Machine-learning estimates, not calculations

crystal	space group	case	theory	result
α-Al2O3	-	Sn replacing an Al atom next to a H_i interstitial	ML-estimated HSE06	neutral-state association energy 2.77 eV
α-quartz SiO2	P3221	Fe_i defect adjacent to a vacant O site	estimated HSE06	defect-pair binding energy for v_O(0) + Fe_i(0) → v_O–Fe_i(0) 0.63 eV
beta-Ga2O3	C2/m	interstitial F paired with a K atom at an interstitial site	ML-predicted HSE06	equilibrium binding energy at the conduction band's bottom 0.86 eV
wurtzite ZnO	-	Al_Zn-Hf_Zn pair	surrogate HSE06	binding energy (positive if they attract) (Al_Zn(+1) + Hf_Zn(+2) → Al_Zn–Hf_Zn(+3)) -0.87 eV